Estimated by a model fitted to DFT

1. Fm-3m Al(100) on R-3 CaSnO3(0001): estimated r2SCAN+rVV10 (remark: this method failed a lab check: work of separation) work of separation 0.5 J/m²
2. TiAl3(112) (I4/mmm)/HgF2(110) (Fm-3m) interface: estimated r2SCAN+rVV10 (remark: this method failed a lab check: work of separation) work of separation 3.9 J/m²
3. Rh(100) (Fm-3m)/Yb(111) (Fm-3m) interface: estimated r2SCAN+rVV10 work of separation 3.7 J/m²
4. Rb2TeCl6(100) (Fm-3m)/MgS(100) (Fm-3m) interface: estimated r2SCAN+rVV10 work of separation 0.2 J/m²
5. Im-3m K(100) on P4/mmm BaNb7O9(001): estimated r2SCAN+rVV10 work of separation 1 J/m²
6. MgB2(0001) (P6/mmm)/IrP3(110) (Im-3) interface: estimated r2SCAN+rVV10 (remark: this method failed a lab check: work of separation) work of separation 2.7 J/m²
7. NbN(10-10) (P-6m2)/TmIn3(111) (Pm-3m) interface: estimated r2SCAN+rVV10 work of separation 1.7 J/m²
8. interface between Ga(010) and wurtzite-type ZnO(11−20): estimated r2SCAN+rVV10 (remark: this method failed a lab check: a work of adhesion's change between two substrates) work of separation 1.4 J/m²
9. Ni(111) on ZnF2(100) (rutile structure): estimated r2SCAN+rVV10 (remark: this method has passed no lab check, and failed one on pairs that react) work of separation 0.7 J/m²
10. Cu(111) on YF3(001) (β-YF3 structure): estimated r2SCAN+rVV10 (remark: this method failed a lab check: a work of adhesion's change between two substrates) work of separation 0.7 J/m²
11. MnGa(001) (P4/mmm)/PtSn(10-10) (P63/mmc) interface: estimated r2SCAN+rVV10 work of separation 2.5 J/m²
12. VIr3(100) (Pm-3m)/TiO2(110) (P42/mnm) interface: estimated r2SCAN+rVV10 (remark: this method failed a lab check: work of separation) work of separation 2.2 J/m²
13. P4/nmm NdOCl(001) on Fddd RuGa2(001): estimated r2SCAN+rVV10 work of separation 0.4 J/m²
14. Nb3Pt(111) (Pm-3n)/CuSbS2(001) (Pnma) interface: estimated r2SCAN+rVV10 (remark: this method failed a lab check: work of separation) work of separation 3.5 J/m²
15. ScAl3(100) (Pm-3m)/BaTiO3(100) (P4mm) interface: estimated r2SCAN+rVV10 (remark: this method failed a lab check: work of separation) work of separation 2.4 J/m²
16. Ti2C(110) (Fd-3m)/Ho(0001) (P63/mmc) interface: estimated r2SCAN+rVV10 work of separation 3.5 J/m²
17. La(0001) (P63/mmc)/ZrSi(111) (Cmcm) interface: estimated r2SCAN+rVV10 work of separation 2.4 J/m²
18. WC(10-10) (P-6m2)/ZnGeAs2(100) (I-42d) interface: estimated r2SCAN+rVV10 (remark: this method failed a lab check: work of separation) work of separation 1.6 J/m²
19. Ir(110) (Fm-3m)/HfIr3(111) (Pm-3m) interface: estimated r2SCAN+rVV10 work of separation 5.2 J/m²
20. Au(111) (Fm-3m)/Pd4Se(110) (P-421c) interface: estimated r2SCAN+rVV10 work of separation 2.7 J/m²
21. interface between V(110) and Sr-terminated orthorhombic perovskite-type SrHfO3(010): estimated r2SCAN+rVV10 (remark: this method failed a lab check: a work of adhesion's change between two substrates) work of separation 1.5 J/m²
22. YMg(100) (Pm-3m)/KMgF3(110) (Pm-3m) interface: estimated r2SCAN+rVV10 (remark: this method failed a lab check: work of separation) work of separation 1 J/m²
23. P-3m1 Nd2O2S(0001) on I4/mmm Ca4Sb2O(001): estimated r2SCAN+rVV10 work of separation 0.6 J/m²
24. Mo2C(101) (Pbcn)/ZnCO3(10-14) (R-3c) interface: estimated r2SCAN+rVV10 (remark: this method failed a lab check: work of separation) work of separation 1.2 J/m²